# ML estimates for materials that may not exist (not first-principles results)

Within ML-RPBE, a (0001)-oriented hexagonal Rh3Ta4 surface (P6/mmm, hexagonal) is found to have a RPBE adsorption energy of OH of -1.43 eV.
Within an ML model of a learned potential, non-crystalline germanium-silicon-sulfur (24 at.% Ge, 7 at.% Si and 69 at.% S) is found to have a ρ_mass of 2.15 g/cm³.
RbAgTe (P63/mmc) was studied in ML-r²SCAN, where its high-frequency dielectric constant ε_∞ (r2SCAN) equals 6.43.
Within ML-r2SCAN+rVV10 with HSE06 band edges, a film of Y2C(10-14) on AgTcO4(001) (remark: this method failed a lab check) is found to have an electron barrier height of 0.18 eV.
Within ML-r²SCAN, triclinic Ir2Ti6CuCa7O24 (P1, triclinic) is found to have a bulk modulus B_0 of 175 GPa.
The V_N[0] defect in monoclinic Nd2Nb2N3 (C2/m, monoclinic) (N-rich growth conditions) was studied in ML-r²SCAN, where its formation energy E_f equals 3.64 eV.
a SrCN2(01-12)/Sc2Se3(001) junction was studied in ML-r2SCAN+rVV10 with HSE06 band edges, where its valence band offset (film relative to the substrate) equals -1.38 eV.
AlP0.5Sb0.5/In0.4375Al0.4375Ga0.125As on In0.125Ga0.875Sb(110) was studied in ML-HSE06 + SOC (remark: this method failed a lab check), where its conduction band offset (second layer relative to the first layer) equals -0.53 eV.
Within an ML model of the study of adsorption in HSE06+D4 (starting from r2SCAN's structures), a (10-1)-oriented monoclinic ZnRhLa2 surface (P2_1/m, monoclinic) is found to have an energy change on hydrogen adsorption using the HSE06 hybrid functional with Grimme's D4 dispersion of -0.80 eV.
The W_Nb defect in rhombohedral NbLi7O6 (R3, rhombohedral) was studied in ML-DD-RSH-CAM (remark: further charges may be stable), where its transition level ε(0/+) measured from the VBM equals 4.74 eV.
orthorhombic Al6Sc8Hf4N3 (Cmmm, orthorhombic) was studied in ML-HSE, where its estimated bandgap equals 0.00 eV.
Within ML-r2SCAN with HSE06 band edges, the N_O defect in orthorhombic WMgO4 (Pnma, orthorhombic) (growth conditions giving the lowest defect formation energy) (remark: further charges may be stable) is found to have an energy of defect formation with the Fermi level at the gap centre of 2.77 eV.